Surrogate-model predictions.

compound	space group	case	functional	remark	result
Y4ScGaSe2O7	P-4	Y antisite on the Ga site, at the defect's most favorable μ limit	ML-r2SCAN with HSE06 band edges	further charges may be stable	defect formation energy with EF halfway between the VBM and CBM 1.48 eV
amorphous Ge36S29As35	-	-	ML-r2SCAN with HSE06's shift	a learned potential made the glass; this method failed a lab check	estimated Tauc gap 0.88 eV
monolayer MoSSe (Se side down) contacted by Sb(0001)	-	-	ML-r2SCAN+rVV10 with HSE06 band edges	this method failed a lab check	n-type SBH 0.51 eV
rhombohedral LiPb(01-12) deposited on orthorhombic TlF(001)	-	-	ML-r2SCAN+rVV10 with HSE06 band edges	this method failed a lab check	n-type SBH 0.48 eV
TaCu2Si2	P-3m1	tantalum–copper anti-site defect pair, charge: 0	ML-r2SCAN	-	ΔE for site exchange of a nearby atom pair 2.54 eV
CuWO4 (copper(II) tungstate)	P-1	-	ML-PBEsol+U	-	low-frequency dielectric constant 13.7
NaCr4SiS8	Pm	-	ML-r2SCAN	-	formation energy -1.03 eV/atom
Ca3Ag2Ga9	Immm	-	ML-r2SCAN	-	bare plasma frequency ωpl 4.09 eV
Be5ZnO6	C2/m	(131) surface, from the bulk band edges	ML-HSE06	-	IP 7.06 eV
Y2IrGe	P63/mmc	-	ML-r2SCAN	-	compression modulus 93 GPa
MnAs2P2O11	P21/c	-	ML-r2SCAN+U	-	formation energy -1.91 eV/atom
Sr4CuGa3	Pmm2	-	ML-r2SCAN	-	bare plasma frequency ωpl 2.91 eV
FeAs3	Im-3	(100) surface plane	ML-r2SCAN	-	work function 4.99 eV
amorphous Ga2Hf2O7/InAs gate stack	-	-	ML-r2SCAN with hybrid band edges	a learned potential made the glass; this method failed a lab check	conduction band offset (barrier for electrons) 2.60 eV
BiSbSe3	Pnma	substitutional Si impurity at the Sb site, at the defect's most favorable μ limit	ML-r2SCAN+rVV10 with HSE06 band edges	further charges may be stable	defect formation energy with EF halfway between the VBM and CBM 0.99 eV
Rh(001) on top of BaO(110) (rock salt structure)	-	-	ML-r2SCAN+rVV10 with HSE06 band edges	-	n-type SBH 1.01 eV
YRu	Pm-3m	Ru diffusion via vacancies, path: the easiest	ML-r2SCAN on a learned potential's paths	-	E_mig 1.80 eV
RbCs2Cu3As2	R-3m	-	ML-r2SCAN	-	estimated Eg 1.48 eV
K3Be2F8	R-3m	-	ML-r2SCAN	-	bare plasma frequency ωpl 0.66 eV
LiCo2Zn2	P-3m1	-	ML-r2SCAN	-	compression modulus 94 GPa
AuCuPtBS4	Pc	-	ML-r2SCAN+rVV10	-	estimated Eg 0.03 eV
LaSi2/In2AsP(001) Schottky contact	-	-	ML-r2SCAN	-	interfacial energy -0.43 J/m2
Li2SnSe3	C2/m	-	ML-HSE06	-	estimated Eg 1.47 eV
As6FeSb2	P-62m	-	ML-r2SCAN+rVV10	-	formation energy 0.06 eV/atom